These calculated values have been blurred a little, so none is exact.

Turning to the cubic silicon (100)/tetragonal zinc diphosphide (001) interface, the approximate r2SCAN+rVV10 with HSE06 band edges ΔEc (Si relative to ZnP₂) amounts to about -0.1 eV.
This section concerns cubic scandium oxide (100) contacted by tetragonal HfSiS (001) (remark: this method failed a lab check: a barrier's change between two metals on one substrate), whose p-SBH in approximate r2SCAN+rVV10 with HSE06 band edges is 4.02 eV.
Using approximate r2SCAN (VASP, unrelaxed), we find that the segregation energy with respect to a bulk site for As for Si in the film (site 1, with 6 Ti and 2 Si as neighbours) at a contact of amorphous Ti0.50Si0.50 on Si, sample 11 is about -0.5 eV.
The predicted segregation energy from bulk GaAs for interstitial Li at the GaAs/Ge(001) interface (1.55×10¹⁴ per cm²), using approximate hybrid DFT (HSE06), is -0.27 eV.
The short answer is that the approximate DFT (r2SCAN) activation energy of diffusion for Al migration by the vacancy mechanism in Ir (Fm-3m, fcc, on Ir's site, paired with a vacancy of Ir) is 3.7 eV.
What does approximate hybrid DFT (HSE06) give for the transition level (−/+) above Ev of the Y–H complex (Y_Al–Hᵢ) in α-Al₂O₃ (R3̄c, no. 167)? 5.40 eV.
In the case of Mg in place of Al, Ga or In at the interface of In0.5Al0.5P on In0.5Ga0.5P(001) (1.55×10¹⁴ per cm²), the energy on the In site in the fourth atomic layer of In₀.₅Ga₀.₅P relative to the main interface site from approximate DFT (r2SCAN) is 0.16 eV.
The approximate DFT (r2SCAN) value of the lowest energy found at a separation of 4.33 Å relative to the nearest-neighbor pair (charge state +2) for the Cl–Si complex (Cl_O–Si_Al) in alpha-Al₂O₃ is -0.4 eV.
